Rough figures, taken from calculations and perturbed at random

## InGaZnO4 (space group P2/m, no. 10), F replacing O next to Sn replacing In, an ordered alloy
approximate HSE06 results
remark: at or just beyond a band edge in HSE06
trap level E_t − E_v (2+/0): 3 eV

## C (space group Fd-3m, no. 227), Al substitutional next to a Si substitutional
approximate HSE06 results
trap level E_t − E_v (0/-): 3.18 eV

## monoclinic HfO2 (space group P21/c), Sr on Hf's site next to Ti on Hf's site
approximate HSE06 results
remark: the host may rearrange around Sr_Hf–Ti_Hf(+1); a lower state of Sr_Hf–Ti_Hf(+1) may be missing; the host may rearrange around Sr_Hf–Ti_Hf(0)
trap level E_t − E_v (+/0): 0.51 eV

## α-Al2O3 (space group R-3c, no. 167), vacancy on the O sublattice next to a vacancy on the O sublattice
approximate HSE06 results
trap level E_t − E_v (4+/2+): 2.51 eV

## α-quartz SiO2, C replacing Si next to Zr replacing Si
approximate HSE06 results
trap level E_t − E_v (0/-): 6.11 eV

## hafnon (HfSiO4), N replacing O next to Y replacing Hf
approximate HSE06 results
trap level E_t − E_v (-/2-): 2.99 eV

## ordered Hf0.5Zr0.5O2 (space group Pc, no. 7), Mg replacing Hf next to Mg replacing Hf, an ordered alloy
approximate HSE06 results
remark: the host may rearrange around Mg_Hf–Mg_Hf(0); the host may rearrange around Mg_Hf–Mg_Hf(-2)
trap level E_t − E_v (0/2-): 1.95 eV

## c-BN, C replacing N next to a vacancy on the N sublattice
approximate HSE06 results
remark: C_N–v_N can rearrange into a lower defect
trap level E_t − E_v (0/-): 5.32 eV

## AlN, C replacing N next to a vacancy on the N sublattice
approximate HSE06 results
remark: at or just beyond a band edge in HSE06
trap level E_t − E_v (2-/3-): 6.05 eV

## 4H-SiC, As replacing Si next to a C-on-Si antisite defect
approximate HSE06 results
remark: at or just beyond a band edge in HSE06
trap level E_t − E_v (+/-): 3.42 eV

## 2H-MoS2 (space group P6_3/mmc, no. 194), vacancy on the Mo sublattice
approximate HSE06 results
trap level E_t − E_v (0/-): -0.23 eV

## zinc-blende GaP (space group F-43m), N on P's site next to Te on P's site
approximate HSE06 results
remark: the host may rearrange around N_P–Te_P(-1)
trap level E_t − E_v (+/-): 2.03 eV

## Ge, Ga substitutional next to a monovacancy
approximate HSE06 results
trap level E_t − E_v (2-/3-): 0.62 eV

## ZnO, Li replacing Zn next to N replacing O
approximate HSE06 results
remark: at or just beyond a band edge in HSE06
trap level E_t − E_v (-/2-): 2.55 eV

## monoclinic ZrO2, F replacing O next to H at an interstitial site
approximate HSE06 results
trap level E_t − E_v (2+/0): 3.9 eV

## GaN, As replacing N next to P replacing N
approximate HSE06 results
trap level E_t − E_v (2+/+): 0.86 eV